A fitted model's guesses for materials that may not exist (not calculations):

With ML-r2SCAN+rVV10 with HSE06 band edges, we obtain for the AgBr(111)/IrF$_{3}$(0001) heterointerface a valence band offset (film relative to the substrate) of -0.17 eV.

With ML-DFT-r2SCAN, we obtain for MgZrIn6 (P4/mmm) an estimated electronic band gap of 0.00 eV.

Calculations on the (100) NaCaN$_{3}$H$_{6}$ surface (P2$_{1}$/c) (from the bulk band edges) with ML-DFT-HSE06 yield an ionization energy of 4.70 eV.

Calculations on amorphous Fe71Si22P7 with ML-DFT-r2SCAN (remark: a learned potential made the glass; the modulus is about 15% above a fully relaxed glass's) yield a Young's modulus of elasticity of 161 GPa.

Calculations on Rb2NaSbF6 (Fm-3m) with ML-DFT-HSE06 yield an estimated electronic band gap of 5.44 eV.

Calculations on the (001) SnO$_{5}$Se surface (P$\bar{1}$) with ML-DFT-r2SCAN yield an ionization energy of 8.64 eV.

Calculations on Cu(001) on CdF2(111) (fluorite structure) with ML-r2SCAN+rVV10 with HSE06 band edges yield a Schottky barrier Φ$_{n}$ of 0.42 eV.

Calculations on an isolated Sr solute atom in W (Im$\bar{3}$m) with ML-DFT-r2SCAN yield a heat of solution with respect to the pure elemental solute of 6.27 eV.

Calculations on a Ni atom occupying a Si lattice site (NiSi) in SrSi$_{2}$O$_{5}$ (C2/c) (at the allowed chemical potentials that minimize its formation energy) with ML-r2SCAN with HSE06 band edges (remark: further charges may be stable) yield a defect formation energy E^f for a mid-gap Fermi level of 0.74 eV.

With ML-r2SCAN+rVV10 with HSE06 band edges, we obtain for the CuInO$_{2}$(11$\bar{2}$0)/CsO(011) heterointerface, fit 2 a valence band offset (film relative to the substrate) of -0.58 eV.

With ML-DFT-PBEsol, we obtain for the (010) AuNiTe surface (Cm) an E$_{vac}$ − E$_{F}$ of 4.75 eV.

Calculations on the Mo vacancy (VMo) in MoCaBa$_{2}$O$_{6}$ (P2$_{1}$/c) (at the allowed chemical potentials that minimize its formation energy) with ML-r2SCAN with HSE06 band edges (remark: further charges may be stable) yield a defect formation energy E^f for a mid-gap Fermi level of 6.67 eV.

Calculations on the (113) surface of La9Mg2In (P4/mmm) with ML-DFT-PBEsol yield a surface energy per unit area of 0.85 J/m^2.

With ML-r2SCAN+rVV10, we obtain for ThBaCs$_{2}$S$_{4}$ (P2/m) an electron effective mass of 0.67 m₀.

Calculations on monolayer phosphorene on Ru(10-11) with ML-r2SCAN+rVV10 yield a W$_{ad}$ (unrelaxed) of 4.95 J/m^2.

With ML-r2SCAN+rVV10, we obtain for the Ag(100)/1L-Bi$_{2}$Se$_{3}$ junction a W$_{ad}$ (unrelaxed) of 0.83 J/m^2.

With ML-DFT-r2SCAN, we obtain for VRbKOF$_{5}$ (P$\bar{4}$2$_{1}$c) an estimated electronic band gap of 3.69 eV.

With ML-DFT-r2SCAN, we obtain for Ni$_{2}$Pd$_{9}$Sb (P4/mmm) an ω$_{p}$ of 3.18 eV.

Calculations on BaSi$_{2}$PN$_{5}$ (P2$_{1}$2$_{1}$2$_{1}$) with ML-r2SCAN and r2SCAN+rVV10 yield an electronic dielectric constant of 4.24.

With ML-r2SCAN+rVV10, we obtain for Ga$_{0.6}$Sn$_{0.23}$Al$_{0.17}$O$_{x}$ glass (remark: a learned potential made the glass) a mass density of 5.37 g/cc.

Calculations on GaCuCa (P4/mmm) with ML-r2SCAN, quasi-harmonic to first order yield a mean linear thermal expansion coefficient at 300 K from r2SCAN of 18.1 ×10⁻⁶ K⁻¹.

Calculations on the (001) Ir$_{4}$Co$_{3}$Sc$_{2}$Zr$_{2}$ surface (Pm) with ML-RPBE yield a RPBE adsorption energy of H of -0.77 eV.

Calculations on GaSb$_{0.25}$As$_{0.75}$/Al$_{0.0625}$Ga$_{0.9375}$As$_{0.25}$Sb$_{0.75}$, (001) orientation, at the in-plane lattice constant of In$_{0.375}$Al$_{0.625}$As with ML-HSE06 + SOC (remark: this method failed a lab check) yield a valence band offset (first layer relative to the second layer) of -0.40 eV.

With ML-r2SCAN+rVV10, we obtain for Ni3Mg(OH)6Cl2 (P-3m1) a m$_{h}$ of 4.8 m₀.